The numbers that follow are not calculations or measurements: all are machine-learned estimates of what the specified method would give. Some random noise has been added.

The ML-predicted HSE06 data give the cumulative binding energy for a complex of one vacancy and one Sn and three Al on adjoining lattice sites in Ge (Fd-3m) (remark: all defects neutral) as 2.1 eV.
In the case of the nearest-neighbour configuration of one Cr atom in an interstitial position and As at a site normally held by O in In2O3 (remark: all defects neutral), the pairwise binding energy from ML-predicted HSE06 is 2.11 eV.
Our ML-predicted HSE06 estimate of the complex binding energy (sum of the two neutral formation energies minus that of the neutral pair) for substitutional Se on the O site and Bi at a site normally held by O in adjacent positions in the ZnO lattice is 0.27 eV.
For one C atom in an interstitial position with substitutional Ag on the W site as its nearest neighbour in bulk 2H-WS2 (remark: all defects neutral), we find the ML-predicted HSE06 pair binding energy to be 1.45 eV.
Note that the ML-predicted r2SCAN segregation energy (final minus initial energy as the dopant leaves the semiconductor interior for the best interface site) for the Zn-on-Si substitution at the Mg (hcp)/Si(110) interface (remark: an idealized interface) is -1.38 eV.
As for the Pt(111)/In2O3(11-20) (corundum structure) boundary decorated with 3/4 ML of Ti (remark: not checked against measurements), the relaxed separation work with ML-predicted r2SCAN comes out at 4.00 J/m2.
For the segregation energy per dopant atom of Nb (bcc) on Si(001) with a single Fe interstitial at the interface (remark: an idealized interface), ML-predicted r2SCAN yields -2.0 eV.
Q: What is the ML-predicted r2SCAN best-site segregation energy (interface minus semiconductor interior) for the V3Ge (relaxed from COD 1538974)/Si(110) interface with one Ti atom in an interstitial position (remark: an idealized interface)? A: -2.52 eV.
[ML-predicted HSE06] The capture energy (drop in energy on adding one neutral interstitial to the neutral cluster) for a single Mn interstitial held at the Mg3V cluster in Ge is 2.5 eV.
Note on SiGe containing Sn substituting for Si and Nb on the Si sublattice as nearest neighbours: defect-pair binding energy (all species neutral, positive for attraction) with ML-predicted HSE06 is 0.32 eV.
According to ML-predicted r2SCAN, the work of adhesion (energy per area to part the interface into relaxed surfaces, leaving the impurity where the energy is lower) for an interface holding 3.6e14 atoms/cm² of C between Rh(111) and β-YF3-type YF3(010) (remark: not checked against measurements) equals about 0.1 J/m2.
The ML-predicted r2SCAN value of the interfacial segregation energy for the Yb/SiGe(001) interface with Mo at an interstitial site (remark: an idealized interface) is -2.6 eV.
This section concerns the vacancy-centred Al2PV cluster in silicon, whose full dissociation energy (cost of separating the cluster into a vacancy and individual dopants, all neutral) in ML-predicted HSE06 is 4.52 eV.
For Al occupying one Ge site at the buried interface of Ta (bcc)-covered Ge(111) (remark: an idealized interface), we find the ML-predicted r2SCAN solute segregation energy (energy with the dopant at its preferred interface site less that with it in the semiconductor) to be 0.20 eV.
